Surrogate-model predictions (not first-principles results).

- Cs4ThMo4O16 (C2/c), Cs on Th's site, in the growth that favours it most: ML-r2SCAN with HSE06 band edges (remark: further charges may be stable) defect formation energy at mid-gap 3.5 eV
- Rb2CO3 (C2/c), interstitial O, in the growth that favours it most: ML-r2SCAN with HSE06 band edges (remark: further charges may be stable) defect formation energy at mid-gap 1.9 eV
- Be2(BO3)F (Pbca), F vacancy, in the growth that favours it most: ML-r2SCAN with HSE06 band edges (remark: further charges may be stable) defect formation energy at mid-gap 1.1 eV
- Sr3Ge2P4 (P2_1/c), N dopant on a P site (N_P), in the growth that favours it most: ML-r2SCAN with HSE06 band edges (remark: further charges may be stable) defect formation energy at mid-gap 1.5 eV
- CsKNaAs (P-3m1), antisite Na on the Cs sublattice (Na_Cs), in the growth that favours it most: ML-r2SCAN+rVV10 with HSE06 band edges (remark: further charges may be stable) defect formation energy at mid-gap 0.3 eV
- Si3N4 (silicon nitride) (P31c), Mg dopant on a Si site (Mg_Si): an ML model of the study of a defect (r2SCAN, against HSE06's band edges, with one trapped carrier's self-interaction removed) (remark: further charges may be stable) mid-gap defect formation energy in the most favourable chemical-potential limit 1.8 eV
- SiO2 (Cm), Nb on Si's site: an ML model of the study of a defect (r2SCAN, against HSE06's band edges) (remark: further charges may be stable) mid-gap defect formation energy in the most favourable chemical-potential limit 2.0 eV
- Li2PtO2 (Immm), Pt vacancy, in the growth that favours it most: ML-r2SCAN with HSE06 band edges (remark: further charges may be stable) defect formation energy at mid-gap 0.6 eV